{"formula": "Ca5Sb2Te2", "sg": "Cmce", "case": "H interstitial (H_i), in the growth that favours it most", "xc": "ML-r²SCAN+rVV10 with HSE06 band edges", "remark": "further charges may be stable", "formation energy ΔEf with the Fermi level at the center of the bandgap [eV]": 1.03}
{"formula": "B3 BeTe", "case": "Li substituting for Be (Li_Be), in the growth that favours it most", "xc": "ML-r²SCAN with HSE06 band edges", "remark": "further charges may be stable", "formation energy ΔEf with the Fermi level at the center of the bandgap [eV]": 0.05}
{"formula": "BiTa7O19 (bismuth tantalum oxide)", "sg": "P-6c2", "case": "vanadium substituting for Bi, in the growth that favours it most", "xc": "ML-r²SCAN with HSE06 band edges", "remark": "further charges may be stable", "formation energy ΔEf with the Fermi level at the center of the bandgap [eV]": 1.24}
{"formula": "Te2SO7", "sg": "Pmn21", "case": "Sn substituting for Te (Sn_Te), in the growth that favours it most", "xc": "ML-r²SCAN+rVV10 with HSE06 band edges", "remark": "further charges may be stable", "formation energy ΔEf with the Fermi level at the center of the bandgap [eV]": 0.86}
{"formula": "MgAu2S2 (magnesium gold sulfide)", "sg": "I-42d", "case": "S vacancy defect (Vac_S), in the growth that favours it most", "xc": "ML-r²SCAN with HSE06 band edges", "remark": "further charges may be stable", "formation energy ΔEf with the Fermi level at the center of the bandgap [eV]": 1.91}
{"formula": "Cu2Al2TeS3", "sg": "C2", "case": "Fe substituting for Cu (Fe_Cu), in the growth that favours it most", "xc": "ML-r²SCAN with HSE06 band edges", "remark": "further charges may be stable", "formation energy ΔEf with the Fermi level at the center of the bandgap [eV]": 0.58}
{"formula": "Rb3SeS2", "sg": "P321", "case": "As on S's site, in the growth that favours it most", "xc": "ML-r²SCAN+rVV10 with HSE06 band edges", "remark": "further charges may be stable", "formation energy ΔEf with the Fermi level at the center of the bandgap [eV]": 1.89}
{"formula": "Ca2BiF (calcium bismuth fluoride)", "sg": "P21/c", "case": "Sn substituting for Bi (Sn_Bi), in the growth that favours it most", "xc": "ML-r²SCAN+rVV10 with HSE06 band edges", "remark": "further charges may be stable", "formation energy ΔEf with the Fermi level at the center of the bandgap [eV]": 0.41}
{"formula": "Bi6UO12 (bismuth uranium oxide)", "sg": "R-3", "case": "native Bi interstitial (Bi_i), in the growth that favours it most", "xc": "ML-r²SCAN with HSE06 band edges", "remark": "further charges may be stable", "formation energy ΔEf with the Fermi level at the center of the bandgap [eV]": 2.41}
{"formula": "As2SeS2", "sg": "P21/c", "case": "F substituting for S (F_S), in the growth that favours it most", "xc": "ML-r²SCAN+rVV10 with HSE06 band edges", "remark": "further charges may be stable", "formation energy ΔEf with the Fermi level at the center of the bandgap [eV]": 0.98}
{"formula": "Ca3In2P4 (calcium indium phosphide)", "sg": "C2/c", "case": "In vacancy defect (Vac_In), in the growth that favours it most", "xc": "ML-r²SCAN+rVV10 with HSE06 band edges", "remark": "further charges may be stable", "formation energy ΔEf with the Fermi level at the center of the bandgap [eV]": 1.59}
{"formula": "CdThV2O8 (cadmium thorium vanadium oxide)", "sg": "I-4m2", "case": "Ru interstitial (Ru_i)", "xc": "an ML model of the study of a defect (r²SCAN, against HSE06's band edges)", "remark": "further charges may be stable", "formation energy of the defect with the Fermi level at mid-gap, under growth conditions that favour it [eV]": 1.71}